Estimates from a network trained on simulations for known or invented materials

| Crystal | Method | Remark | Barrier height ΦBn [eV] |
|---|---|---|---|
| orthorhombic RuB2(100)/tetragonal CuInS2(101) | ML-r²SCAN+rVV10 with HSE06 band edges | this method failed a lab check | 0.2 |
| tetragonal MoSi2(001)/hexagonal Li3P(10-10), lattice match 4 | ML-r²SCAN+rVV10 with HSE06 band edges | this method failed a lab check | 0.1 |
| trigonal PtSe2(0001)/rhombohedral CuInO2(01-12) | ML-r²SCAN+rVV10 with HSE06 band edges | this method failed a lab check | 0.8 |
| tetragonal In(101)/trigonal MgO2H2(0001) | ML-r²SCAN+rVV10 with HSE06 band edges | this method failed a lab check | 4.4 |